Values estimated by a neural network for known or invented materials:

Calculations on LaNi4Ga6 (Fmm2) with ML-r2SCAN yield a Drude plasma frequency of 3.4 eV.

With ML-r²SCAN+rVV10, from the Fermi surface, we obtain for Ta5GaSe11 (C2/m) an average plasma frequency ω_p of 2.1 eV.